Machine-learning estimates, not calculations

estimated HSE06 gives substitutional Sr on the Cd sublattice paired with an extra, interstitial Ni atom in zinc-blende CdTe (remark: shallow levels aren't counted) a transition level above valence band (+2/+1) of 0.38 eV. ML-HSE06 gives the first-neighbour pair formed by one Zn atom in place of a host Si atom and the Zr-on-Si substitution in α-quartz SiO2 (P3221) (remark: shallow levels aren't counted) a 0/-1 thermodynamic level (from VBM) of 2.35 eV. surrogate HSE06 gives an extra Cr atom between lattice sites and one Si atom in place of a host Hf atom side by side in monoclinic HfO2 (remark: shallow levels aren't counted) a position of the +3/+2 level above the VBM of 2.19 eV. surrogate HSE06 predicts that a Cr_i interstitial beside Sn at an In site in c-In2O3 (remark: shallow levels aren't counted) has a ε(+2/+1) above the valence band maximum of 2.11 eV. estimated HSE06 predicts that Ag on Al's site next to Hf on Al's site in alpha-Al2O3 (R-3c) (remark: shallow levels aren't counted) has a 0/-1 level, VBM-referenced of 1.75 eV. surrogate HSE06 gives a complex of the K_Hf substitutional defect and Ti on the Hf sublattice at nearest-neighbour separation in HfZrO4 (Pc) (an ordered alloy) (remark: shallow levels aren't counted) a E(-1/-3) − E_VBM of 1.85 eV. ML-HSE06 gives a single Co interstitial adjacent to a single Si atom replacing Zn in InGaZnO4 (P2/m) (an ordered alloy) (remark: shallow levels aren't counted) a transition level above valence band (+3/+1) of 2.94 eV. ML-predicted HSE06 gives a vacancy of C next to interstitial Ni in diamond (C) (remark: shallow levels aren't counted) a -1/-2 level, VBM-referenced of 4.8 eV.